Output of a DFT surrogate:

| Formula | Symmetry | System | Theory | Remark | Result |
|---|---|---|---|---|---|
| Lu2ZrO5 | C2/c | (10-1) surface, from the bulk band edges | ML-HSE06 | - | ionization energy 7.5 eV |
| K(110)/anatase-type TiO2(101) | - | - | ML-r2SCAN+rVV10 | this method failed a lab check | work of separation (WoS) 1.0 J m-2 |
| amorphous Se35Te27As24Ge14 | - | - | ML-r2SCAN with HSE06's shift | a learned potential made the glass; this method failed a lab check | estimated E_Tauc 1.1 eV |
| Na3InNb2O8 | C2/m, #12 | - | ML-HSE06 | - | clamped-ion dielectric permittivity ε(∞) 3.1 |